Estimates from a network trained on simulations for possibly hypothetical materials (not simulated directly)

At the ML-r2SCAN+rVV10 level, amorphous La2O3-SiO2-WO3 (molar ratio 51.5:37.9:10.6) (remark: a learned potential made the glass) shows a Young's modulus (Y) of 75 GPa.
According to ML-r2SCAN+rVV10, amorphous Si0.93La0.07O0.52N0.96 (remark: a learned potential made the glass) has a Young's modulus (Y) of 178 GPa.
At the ML-r2SCAN+rVV10 level, amorphous SiO2-B2O3-SrO-Al2O3 (molar ratio 69.8:13:11.8:5.3) (remark: a learned potential made the glass) shows a Young's modulus (Y) of 55 GPa.
At the ML-r2SCAN+rVV10 level, amorphous Ti24Te60Se16 (remark: a learned potential made the glass) shows a Young's modulus (Y) of 25 GPa.
According to ML-r2SCAN+rVV10, amorphous HfO2-PbO (molar ratio 58:42) (remark: a learned potential made the glass) has a Young's modulus (Y) of 69 GPa.
According to ML-r2SCAN+rVV10, amorphous Ge46Se44Ga10 (remark: a learned potential made the glass) has a Young's modulus (Y) of 41 GPa.
According to ML-r2SCAN+rVV10, amorphous ZrO2-Ta2O5-La2O3 (molar ratio 79.5:10.8:9.6) (remark: a learned potential made the glass) has a Young's modulus (Y) of 120 GPa.
According to ML-r2SCAN+rVV10, amorphous S92Ga8 (remark: a learned potential made the glass) has a Young's modulus (Y) of 12 GPa.
According to ML-r²SCAN, amorphous B45Fe31Co24 (remark: a learned potential made the glass; the modulus is about 15% above a fully relaxed glass's) has a Young's modulus (Y) of 230 GPa.
At the ML-r2SCAN+rVV10 level, amorphous HfO2-BaO-Al2O3 (molar ratio 46.5:37.2:16.3) (remark: a learned potential made the glass) shows a Young's modulus (Y) of 81 GPa.
According to ML-r2SCAN+rVV10, amorphous SiO2-Y2O3 (molar ratio 88.3:11.7) (remark: a learned potential made the glass) has a Young's modulus (Y) of 72 GPa.
At the ML-r2SCAN+rVV10 level, amorphous Nb2O5-Y2O3 (molar ratio 66:34) (remark: a learned potential made the glass) shows a Young's modulus (Y) of 87 GPa.